ML estimates for known or invented materials:

When an Yb substitutional on Al (Yb_Al) in AlP [F-43m] (growth conditions giving the lowest defect formation energy) is calculated with ML-r2SCAN with HSE06 band edges (remark: further charges may be stable), the formation energy with Fermi level at valence band top (charge 0) is 2.4 eV.
When a Pb antisite on the Si site (Pb_Si) in Pb3SiTi2O9 [Pmm2] (growth conditions giving the lowest defect formation energy) is calculated with ML-r2SCAN with HSE06 band edges (remark: further charges may be stable), the formation energy with Fermi level at valence band top (charge 0) is 1.8 eV.
We ran ML-r2SCAN+rVV10 with HSE06 band edges on an Ag monovacancy (V_Ag) in CaYAgTe3 [P21/m] (growth conditions giving the lowest defect formation energy) (remark: further charges may be stable) and found that its formation energy with Fermi level at valence band top (charge 0) is 0.8 eV.
When a C substitutional on Sb (C_Sb) in ordered GaSb0.75P0.25 [P-43m] (growth conditions giving the lowest defect formation energy) is calculated with ML-r2SCAN+rVV10 with HSE06 band edges (remark: further charges may be stable), the formation energy with Fermi level at valence band top (charge 0) is 2.1 eV.
We ran ML-r2SCAN with HSE06 band edges on interstitial H in MoSi2 [P6222] (in the growth that favours it most) (remark: further charges may be stable) and found that its formation energy with Fermi level at valence band top (charge 0) is 2.8 eV.
When W on Np's site in K8Np3Tl7Br2O21 [P1] (in the growth that favours it most) is calculated with ML-r2SCAN with HSE06 band edges (remark: further charges may be stable), the formation energy with Fermi level at valence band top (charge 0) is 1.6 eV.
We ran ML-r2SCAN+rVV10 with HSE06 band edges on a vanadium substitutional on Cd in ordered CdTe0.875Se0.125 [F-43m] (growth conditions giving the lowest defect formation energy) (remark: further charges may be stable) and found that its formation energy with Fermi level at valence band top (charge 0) is 1.4 eV.
We ran ML-r2SCAN with HSE06 band edges on substitutional Si (Si_B) in B [Fd-3m] (growth conditions giving the lowest defect formation energy) (remark: further charges may be stable) and found that its formation energy with Fermi level at valence band top (charge 0) is 3.1 eV.
We ran ML-r2SCAN with HSE06 band edges on a native O interstitial (O_i) in Ag3(PO4)2 [P21/c] (growth conditions giving the lowest defect formation energy) (remark: further charges may be stable) and found that its formation energy with Fermi level at valence band top (charge 0) is 2.2 eV.
When a Fe substitutional on Mg (Fe_Mg) in ordered Mg0.5Hg0.5BeS2 [I-42m] (growth conditions giving the lowest defect formation energy) is calculated with ML-r2SCAN with HSE06 band edges (remark: further charges may be stable), the formation energy with Fermi level at valence band top (charge 0) is 0.0 eV.
We ran ML-r2SCAN with HSE06 band edges on Se on P's site in ZnP2 [P43212] (in the growth that favours it most) (remark: further charges may be stable) and found that its formation energy with Fermi level at valence band top (charge 0) is 1.9 eV.
We ran ML-r2SCAN with HSE06 band edges on a Cr substitutional on Ga (Cr_Ga) in ordered AgGa0.5Al0.5S2 [I-4] (growth conditions giving the lowest defect formation energy) (remark: further charges may be stable) and found that its formation energy with Fermi level at valence band top (charge 0) is 1.2 eV.